These calculated values have been blurred a little, so none is exact.

The short answer is that the approximate HSE06 + SOC hole barrier from the first layer into the second for Hg0.375Cd0.625S/ZnS0.25Se0.0625Te0.6875 on InP(001) is about -0.9 eV.
The hole barrier from the first layer into the second that approximate HSE06 + SOC assigns to CdSe0.3125Te0.6875/MgSe0.25Te0.75 on MgSe0.25Te0.75(110) is about 0.5 eV.
[approximate HSE06 + SOC] The hole barrier from the first layer into the second for the interface of CdMgTe (Cd fraction 0.5) with MgTe grown on Cd0.125Mg0.875Te(001) is about 0.5 eV.
The hole barrier from the first layer into the second that approximate HSE06 + SOC assigns to the interface of In0.125Ga0.875As0.8125Sb0.1875 with Al0.1875Ga0.8125As0.6875Sb0.3125 grown on InP(001) is about -0.24 eV.
When the interface of Ge with Si0.40625Ge0.5Sn0.09375 grown on Ge(001) is treated with approximate HSE06 + SOC, the hole barrier from the first layer into the second is about 0.0 eV.
The hole barrier from the first layer into the second that approximate HSE06 + SOC assigns to the interface of Al0.25Ga0.75As0.4375P0.5625 with GaAsP (P fraction 0.8125) grown on Al0.8125Ga0.1875P(001) is about 0.1 eV.
